- single-layer antimonene contacted by Ta(111): ML-r2SCAN+rVV10 unrelaxed work of separation 5.3 J/m²
- single-layer ZrS₃ contacted by AuIn₂(111): ML-r2SCAN+rVV10 unrelaxed work of separation 0.4 J/m²
- single-layer GeS contacted by TaSe₂: ML-r2SCAN+rVV10 unrelaxed work of separation 0.3 J/m²
- single-layer PdS₂ contacted by Rh(111): ML-r2SCAN+rVV10 unrelaxed work of separation 2.1 J/m²
- single-layer InSe contacted by Td-MoTe₂: ML-r2SCAN+rVV10 unrelaxed work of separation 0.2 J/m²
- single-layer GaS contacted by TiN(100): ML-r2SCAN+rVV10 unrelaxed work of separation 0.7 J/m²
- monolayer HfS2 on Cu(110): ML-r2SCAN+rVV10 unrelaxed work of separation 1.1 J/m²
- single-layer WSe₂ contacted by TiS₂: ML-r2SCAN+rVV10 unrelaxed work of separation 0.3 J/m²
- single-layer BiOI contacted by Nb₂CS₂: ML-r2SCAN+rVV10 unrelaxed work of separation 0.3 J/m²
- monolayer h-BN on VSe2: ML-r2SCAN+rVV10 unrelaxed work of separation 0.3 J/m²
- single-layer PtS₂ contacted by VN(100): ML-r2SCAN+rVV10 unrelaxed work of separation 0.9 J/m²
- monolayer PdSe2 on NbS2: ML-r2SCAN+rVV10 unrelaxed work of separation 0.3 J/m²
- single-layer SnSe contacted by HfTe₂: ML-r2SCAN+rVV10 unrelaxed work of separation 0.3 J/m²
- single-layer ZrS₃ contacted by NiTe₂: ML-r2SCAN+rVV10 unrelaxed work of separation 0.3 J/m²
- single-layer PdSe₂ contacted by Al(111): ML-r2SCAN+rVV10 unrelaxed work of separation 2.3 J/m²
- single-layer SnSe₂ contacted by Bi(0001): ML-r2SCAN+rVV10 unrelaxed work of separation 0.4 J/m²